YAu2Al2 (P4/nmm) by ML-DFT-r2SCAN => estimated E_g 0.00 eV
Sr2CaHf3Te3O18 (Cmcm) by ML-DFT-r2SCAN => estimated E_g 3.18 eV
CaCuMnSe3 (P2_1/m) by ML-r2SCAN+D4 => estimated E_g 0.00 eV
EuErSi2O7 (C2) by ML-DFT-r2SCAN (remark: 4f levels left out) => estimated E_g 0.52 eV
B2GaN3 (Cmc21) by ML-r2SCANh => estimated E_g 5.66 eV
CsRb2Bi (Fm-3m) by ML-DFT-r2SCAN => estimated E_g 0.88 eV
Ba3Ra2SrMg3Cr3O18 (P-1) by ML-DFT-PBEsol => estimated E_g 1.53 eV
Ba2ZrTeO6 (Fm-3m) by ML-r2SCAN+U => estimated E_g 2.61 eV
Ta4Sn4Sb3Te (P4mm) by ML-DFT-r2SCAN => estimated E_g 0.00 eV
Cu15NiB16S32 (P-4) by ML-r2SCANh => estimated E_g 1.22 eV
Ti5Zn6 (Immm) by ML-DFT-r2SCAN => estimated E_g 0.00 eV
C2H6OSe (P-1) by ML-optB86b-vdW => estimated E_g 3.53 eV